{"formula": "GaSb/In₀.₄₃₇₅Al₀.₅₆₂₅As on a (110) InP substrate", "xc": "ML-HSE06 + SOC", "remark": "this method failed a lab check", "electron barrier from the first layer into the second [eV]": -0.16}
{"formula": "SiAsGe", "sg": "P1̄", "xc": "ML-r2SCAN and r2SCAN+rVV10", "electronic permittivity": 11.1}
{"formula": "stack with a mixed oxide of aluminum (75%) and samarium (25%) between amorphous SiO₂ and amorphous HfO₂", "xc": "ML-r2SCAN meta-GGA", "remark": "a learned potential made the glass; this method failed a lab check; the HfO2 is largely crystalline", "threshold shift [V]": -0.081}
{"formula": "AgZnGaS₃", "sg": "C222", "xc": "ML-HSE06 + SOC", "hole mass [m_e]": 1.08}
{"formula": "KTmZrSe4", "sg": "P2/c", "xc": "ML-r2SCAN meta-GGA", "electronic permittivity by r2SCAN": 6.10}
{"formula": "ScZr₂TiRh₂", "sg": "Ibam", "xc": "ML-r2SCAN meta-GGA", "plasma frequency [eV]": 3.15}
{"formula": "InGaP₂ (001) [zincblende (100)]/InP (111)A interface, lattice match 3", "xc": "ML-r2SCAN+rVV10", "remark": "this method failed a lab check", "work of separation [J/m²]": 2.15}
{"formula": "CuPdP₂O₇", "sg": "Cc", "case": "T = 300 K", "xc": "ML-r2SCAN+rVV10", "isotopically pure lattice thermal conductivity [W/(m K)]": 3.18}
{"formula": "La4NiGa", "sg": "P21/m", "xc": "ML-r2SCAN meta-GGA", "plasma frequency [eV]": 2.19}
{"formula": "β-AlIn₀.₂₅Ga₀.₇₅O₃/β-Ga₂O₃ on a (010) β-Al₁.₅In₀.₅O₃ substrate", "xc": "an ML model of a dielectric-dependent hybrid + SOC", "remark": "this method failed a lab check", "electron barrier from the first layer into the second [eV]": -0.62}
{"formula": "Fe2AgAl3", "sg": "P4/mmm", "xc": "ML-r2SCAN meta-GGA", "shear modulus [GPa]": 70}
{"formula": "Gd₂Mg₂O₅", "sg": "P1̄", "xc": "ML-r2SCAN+rVV10", "mean lattice thermal conductivity with one isotope of each element at 300 K by the Boltzmann equation in r2SCAN [W/(m K)]": 3.6}
{"formula": "Zn2Si13Ir24", "sg": "R-3m", "xc": "ML-r2SCAN meta-GGA", "plasma frequency [eV]": 4.16}
{"formula": "Os₃Be₁₇", "sg": "Im3̄", "case": "Os/Be site exchange, charge: 0", "xc": "ML-r2SCAN meta-GGA", "energy to exchange two nearby atoms [eV]": 1.90}
{"formula": "Y₄GeBiTe₂", "sg": "P2/m", "xc": "ML-PBEsol + SOC", "resistivity at 300 K [μΩ cm]": 23.8}
{"formula": "In₀.₄₃₇₅Ga₀.₅₆₂₅As/InAs on a (001) AlP substrate", "xc": "ML-HSE06 + SOC", "remark": "this method failed a lab check", "hole barrier from the first layer into the second [eV]": -0.17}